# A fitted model's guesses for known or invented materials

Within ML-r²SCAN+rVV10, Fm-3m NbC(100) on I-4 Cu2ZnSnS4(100) is found to have an interface dipole barrier of -1.5 eV.
tetragonal MnPd (001)/cubic chromium nitride (100) was studied in ML-r²SCAN+rVV10, where its interface dipole barrier equals 0.8 eV.
Within ML-r²SCAN+rVV10, P-3m1 ZrS2(0001) on Cmce BaB2Se6(001) is found to have an interface dipole barrier of 0.2 eV.
rhombohedral neodymium aluminate (10-14)/trigonal zirconium diselenide (0001) was studied in ML-r²SCAN+rVV10, where its interface dipole barrier equals 0.1 eV.
Fm-3m MgS(100) on Fm-3m CaS(100) was studied in ML-r²SCAN+rVV10, where its interface dipole barrier equals 0.5 eV.
fcc gold (111)/cubic SiGe (110) was studied in ML-r²SCAN+rVV10, where its interface dipole barrier equals 0.3 eV.
Within ML-r²SCAN+rVV10, cubic cesium hexachloroplumbate(IV) (110)/cubic germanium (110) is found to have an interface dipole barrier of 1.3 eV.
cubic zirconia (111)/hexagonal tungsten diselenide (0001) was studied in ML-r²SCAN+rVV10, where its interface dipole barrier equals 0.1 eV.